* rhombohedral Sc3RhO6 (R-3, no. 148), Zr substitutional on Sc: an ML model of the study of a defect (r2SCAN, against HSE06's band edges, with one trapped carrier's self-interaction removed) (remark: further charges may be stable) ΔH_f of the defect at E_F = E_VBM + E_g/2 in its most favorable growth limit 1.00 eV
* Ga4SiO8 (C2/m), interstitial Cl: an ML model of the study of a defect (r2SCAN, against HSE06's band edges) (remark: further charges may be stable) ΔH_f of the defect at E_F = E_VBM + E_g/2 in its most favorable growth limit 3.43 eV
* Al6In2SbAs7 (Pbca), interstitial As, in the growth that favours it most: ML-r2SCAN with HSE06 band edges (remark: further charges may be stable) midgap formation energy 3.03 eV
* orthorhombic AgBiSCl2 (Cmcm, no. 63), Cl-on-S antisite defect, under the most favorable growth conditions for the defect: ML-r2SCAN with HSE06 band edges (remark: further charges may be stable) midgap formation energy 0.33 eV
* ZnBeS2 (R3m), Cl on S's site: an ML model of the study of a defect (r2SCAN, against HSE06's band edges) (remark: further charges may be stable) ΔH_f of the defect at E_F = E_VBM + E_g/2 in its most favorable growth limit 0.70 eV
* Dy2O3 (C2/m), S on O's site, in the growth that favours it most: ML-r2SCAN with HSE06 band edges (remark: further charges may be stable) midgap formation energy 1.31 eV
* ZnAlPSe (R3m), S on P's site, in the growth that favours it most: ML-r2SCAN with HSE06 band edges (remark: further charges may be stable) midgap formation energy 0.27 eV
* tetragonal Mg2TiGeP4 (I-4, no. 82), Nb substitutional on Ti, under the most favorable growth conditions for the defect: ML-r2SCAN with HSE06 band edges (remark: further charges may be stable) midgap formation energy 1.30 eV
* tetragonal Hf2SnSiO8 (I-4, no. 82), Mg at an interstitial site: an ML model of the study of a defect (r2SCAN, against HSE06's band edges) (remark: further charges may be stable) ΔH_f of the defect at E_F = E_VBM + E_g/2 in its most favorable growth limit 3.19 eV
* orthorhombic Ga2GeO5 (Cmcm, no. 63), Cl substitutional on O, under the most favorable growth conditions for the defect: ML-r2SCAN with HSE06 band edges (remark: further charges may be stable) midgap formation energy 1.30 eV
* tetragonal AgCuHgSiSe4 (I-4, no. 82), Li substitutional on Hg, under the most favorable growth conditions for the defect: ML-r2SCAN with HSE06 band edges (remark: further charges may be stable) midgap formation energy 0.28 eV
* monoclinic Sr3Y2Ga7N11 (P2, no. 3), missing N atom, under the most favorable growth conditions for the defect: ML-r2SCAN with HSE06 band edges (remark: further charges may be stable) midgap formation energy 0.82 eV
* In7AlAs8 (C2), Al vacancy, in the growth that favours it most: ML-r2SCAN+rVV10 with HSE06 band edges (remark: further charges may be stable) midgap formation energy 2.34 eV
* hexagonal K2Ni3S4 (P6_3/mmc, no. 194), P substitutional on S, under the most favorable growth conditions for the defect: ML-r2SCAN+rVV10 with HSE06 band edges (remark: further charges may be stable) midgap formation energy 1.38 eV
* sodalite-type Ca4Al6O13, H at an interstitial site, under the most favorable growth conditions for the defect: ML-r2SCAN with HSE06 band edges (remark: further charges may be stable) midgap formation energy 0.66 eV
* triclinic Ge8Se7O (P-1, no. 2), As substitutional on Se, under the most favorable growth conditions for the defect: ML-r2SCAN+rVV10 with HSE06 band edges (remark: further charges may be stable) midgap formation energy 0.49 eV
* SbAs3Se6 (P21/m), Bi on As's site, in the growth that favours it most: ML-r2SCAN+rVV10 with HSE06 band edges (remark: further charges may be stable) midgap formation energy 0.05 eV
* monoclinic Pb2NbO2(SO3)2Cl (P2_1, no. 4), Pb-on-Nb antisite defect, under the most favorable growth conditions for the defect: ML-r2SCAN with HSE06 band edges (remark: further charges may be stable) midgap formation energy 2.17 eV
* Li3BSe3 (Pnma), interstitial Li, in the growth that favours it most: ML-r2SCAN with HSE06 band edges (remark: further charges may be stable) midgap formation energy 1.02 eV
* perovskite CdSnO3, missing O atom, under the most favorable growth conditions for the defect: ML-r2SCAN with HSE06 band edges (remark: further charges may be stable) midgap formation energy -1.34 eV
* Al6Ge5 (R-3c), Sb on Ge's site, in the growth that favours it most: ML-r2SCAN with HSE06 band edges (remark: further charges may be stable) midgap formation energy 0.66 eV
* trigonal BaMg2As2 (P-3m1, no. 164), H at an interstitial site, under the most favorable growth conditions for the defect: ML-r2SCAN with HSE06 band edges (remark: further charges may be stable) midgap formation energy 1.53 eV
* tetragonal AgCd2InS4 (I-42m, no. 121), H at an interstitial site, under the most favorable growth conditions for the defect: ML-r2SCAN+rVV10 with HSE06 band edges (remark: further charges may be stable) midgap formation energy 1.09 eV
* Zn3SeS2 (Cc), Al on Zn's site, in the growth that favours it most: ML-r2SCAN with HSE06 band edges (remark: further charges may be stable) midgap formation energy -0.23 eV
* monoclinic Zr9SnO20 (C2/m, no. 12), Cr substitutional on Sn, under the most favorable growth conditions for the defect: ML-r2SCAN with HSE06 band edges (remark: further charges may be stable) midgap formation energy 0.19 eV
* triclinic LiLa5Si4ON10 (P1, no. 1), Sc substitutional on Si: an ML model of the study of a defect (r2SCAN, against HSE06's band edges) (remark: further charges may be stable) ΔH_f of the defect at E_F = E_VBM + E_g/2 in its most favorable growth limit 1.54 eV
* tetragonal LaAsO4 (I4_1/amd, no. 141), O self-interstitial, under the most favorable growth conditions for the defect: ML-r2SCAN with HSE06 band edges (remark: further charges may be stable) midgap formation energy 2.76 eV
* cubic Sr4W3S7 (Fm-3m, no. 225), S-on-Sr antisite defect, under the most favorable growth conditions for the defect: ML-r2SCAN with HSE06 band edges (remark: further charges may be stable) midgap formation energy 1.56 eV
* rhombohedral ordered CdS0.75Se0.25 (R3m, no. 160), S-on-Cd antisite defect, under the most favorable growth conditions for the defect: ML-r2SCAN+rVV10 with HSE06 band edges (remark: further charges may be stable) midgap formation energy 2.24 eV
* SrLu6O4(PO4)4 (P-1), interstitial H, in the growth that favours it most: ML-r2SCAN with HSE06 band edges (remark: further charges may be stable) midgap formation energy 1.20 eV
* monoclinic Li2CdGeTe3Se (Cm, no. 8), H at an interstitial site: an ML model of the study of a defect (r2SCAN+rVV10, against HSE06's band edges) (remark: further charges may be stable) ΔH_f of the defect at E_F = E_VBM + E_g/2 in its most favorable growth limit 1.58 eV
* monoclinic Cu2In2Te3S (C2, no. 5), Cu-on-In antisite defect, under the most favorable growth conditions for the defect: ML-r2SCAN+rVV10 with HSE06 band edges (remark: further charges may be stable) midgap formation energy 0.47 eV